{"formula": "a-SiO2/(Yb,Ca)Ox/a-HfO2 (Yb:Ca = 75:25 in the interlayer)", "xc": "ML-r²SCAN", "remark": "a learned potential made the glass; this method failed a lab check; the HfO2 is largely crystalline", "ΔVt [V]": -0.439}
{"formula": "Co3Al8 intermetallic", "sg": "C2/m", "case": "(31-2) face", "xc": "ML-r²SCAN", "surface formation energy [J/m²]": 1.56}
{"formula": "AgNbO3/BiScO3 on KTaO3(001)", "xc": "an ML model of a dielectric-dependent hybrid + spin-orbit coupling", "remark": "this method failed a lab check", "Ec(BiScO3) - Ec(AgNbO3) [eV]": 1.32}
{"formula": "MnCu2P (manganese copper phosphide)", "sg": "Cmcm", "xc": "ML-r²SCAN", "plasma frequency [eV]": 3.16}
{"formula": "Tl(0001) on BeAl2O4(101) (olivine structure)", "xc": "ML-r2SCAN+rVV10", "remark": "this method failed a lab check", "work of separation [J/m²]": 0.58}
{"formula": "K8Ag8ScBi7Cl40(102) surface", "sg": "P-1", "xc": "ML-r²SCAN", "ionization potential (IP) [eV]": 6.32}
{"formula": "lanthanum metal (La)", "sg": "P6_3/mmc", "case": "dilute Bi impurity", "xc": "ML-r²SCAN", "dissolution energy from the elemental solute [eV]": -2.14}
{"formula": "amorphous S73Mg27 oxynitride with 36% N", "xc": "ML-r²SCAN", "remark": "a learned potential made the glass", "ΔEf [eV/atom]": -1.72}